Surrogate-model predictions for materials that may not exist (not calculations):

Formula; Theory; Remark; Effective work function (EWF) [eV]
amorphous silica covered by titanium; ML-r²SCAN; "a learned potential made the glass; this method failed a lab check"; 3.75
crystalline PtTa on amorphous Al2O3; ML-r²SCAN; "a learned potential made the glass; this method failed a lab check"; 4.49
amorphous alumina covered by largely disordered Ir₃La, interfacial oxygen 4.5 nm⁻²; ML-r²SCAN; "a learned potential made the glass; this method failed a lab check"; 4.21
TcZr on amorphous Al2O3 with 7 O/nm² between them; ML-r²SCAN; "a learned potential made the glass; this method failed a lab check"; 4.00
amorphous hafnium silicate covered by Bi₃Nb; ML-r²SCAN; "a learned potential made the glass; this method failed a lab check"; 4.44
MnW on amorphous SiO2; ML-r²SCAN; "a learned potential made the glass; this method failed a lab check"; 4.20
amorphous alumina covered by AuLa, interfacial oxygen 7 nm⁻²; ML-r²SCAN; "a learned potential made the glass; this method failed a lab check"; 3.73
BeTa on amorphous HfO2; ML-r²SCAN; "a learned potential made the glass; this method failed a lab check"; 3.68
amorphous alumina covered by Mn₃Hf; ML-r²SCAN; "a learned potential made the glass; this method failed a lab check"; 3.78
amorphous hafnium oxide covered by Sc₃Si; ML-r²SCAN; "a learned potential made the glass; this method failed a lab check"; 3.33
amorphous alumina covered by TiPt; ML-r²SCAN; "a learned potential made the glass; this method failed a lab check"; 4.06
amorphous alumina covered by Sb₃Ta, interfacial oxygen 2 nm⁻²; ML-r²SCAN; "a learned potential made the glass; this method failed a lab check"; 4.84